Learned estimates of DFT results for real and hypothetical materials (not calculations):

crystal	space group	theory	bulk modulus [GPa]
CaCr7Se4 (calcium chromium selenide)	Pmm2	ML-r2SCAN+D4	44.3